Formula; Symmetry; System; Theory; Remark; Result
Au; -; dilute Ag dopant; ML-r2SCAN; -; solution energy E_sol (elemental solute reference) -0.20 eV
Y₂W₃O₁₂; P2₁3; Cu interstitial defect; an ML model of the study of a defect (r2SCAN, against HSE06's band edges); further charges may be stable; E_f(defect) at EF = (EV + EC)/2 for the most favorable chemical potentials 0.84 eV
Y₂Fe₂Si₂C(010) surface; C2/m; -; ML-r2SCAN; -; WF 3.81 eV
Mg3Cd5Sb8; P1; Cd vacancy; ML-DD-RSH-CAM; further charges may be stable; charge-state transition level (+/0) referenced to the VBM 0.11 eV
Ba₂ScCu₃O₆; P4/mmm; barium–scandium anti-site defect pair, charge: 0; ML-r2SCAN; -; swap energy ΔE_swap for two nearby atoms 3.19 eV
Sc4MgIn3; I4/mmm; (001) surface; ML-r2SCAN; -; WF 3.63 eV
P3₁21 Te (101̄0) deposited on Pm3̄m ZrRh₃ (111); -; -; ML-r2SCAN+rVV10; this method failed a lab check; work per unit area to separate the interface into two free surfaces 2.50 J m⁻²
Lu₂Si₃PbS₁₁; P2/c; -; ML-r2SCAN+rVV10; -; electron effective mass 1.06 m₀
ML TiS₃ supported on ZrSiTe; -; -; ML-r2SCAN+rVV10 with HSE06 band edges; this method failed a lab check; Schottky barrier Φn 0.37 eV
Ca2MgRhO5; Cmc21; -; ML-r2SCAN; -; electron effective mass 4.4 m₀
HfSn on 4H-SiC(0001); -; -; ML-r2SCAN; -; interface energy 1.36 J m⁻²
Ta₅Se₄; I4/m; -; ML-PBEsol; -; resistivity ρ at 300 K 65 micro-ohm cm